Please note that all values here are machine-learned estimates of the indicated method's results, not actual calculations or measurements. Some random noise has been added.

This section concerns the Au_i defect at the Si(001) face beneath a layer of Pb (fcc) (remark: an idealized interface), whose energy of segregation (dopant at the optimal interface site minus dopant in the semiconductor) in ML-r2SCAN is -2.9 eV.
Based on ML-r2SCAN, the interfacial segregation energy (energy at the preferred interface site, taking the semiconductor interior as zero) for interstitial Cl where Fe3Si meets Si(111) (remark: an idealized interface) is estimated at -4.2 eV.
If ML-r2SCAN is used for an interstitial Mn atom where ZrGe meets SiGe(110) (remark: an idealized interface), the resulting interfacial dopant segregation energy is -2.6 eV.
The ML-r2SCAN prediction for the segregation energy (minimum dopant energy over interface sites minus its energy within the semiconductor) of the HfMo2 (relaxed from COD 1522747)/Si(001) interface with Be at a site normally held by Si (remark: an idealized interface) is -1.8 eV.
If ML-r2SCAN is used for a single Nb interstitial sitting between the Pd5B2 film and the Si(111) surface (remark: an idealized interface), the resulting solute segregation energy (energy with the dopant at its preferred interface site less that with it in the semiconductor) is -2.02 eV.
Note that the ML-r2SCAN dopant segregation energy (best interface site relative to the semiconductor interior, negative if the interface is preferred) for the Au/Si(001) heterointerface hosting a single Co interstitial (remark: an idealized interface) is about -1.07 eV.
